Estimated by a model fitted to DFT

Calculations on Cmc21 Zn2PN3(100) on P63/mmc Na3Sb(10-10) with ML-r2SCAN+rVV10 yield a work of separation of 0.74 J m⁻².
Calculations on Fm-3m BaO(100) on P212121 As2O5(100) with ML-r2SCAN+rVV10 yield a work of separation of 1.49 J m⁻².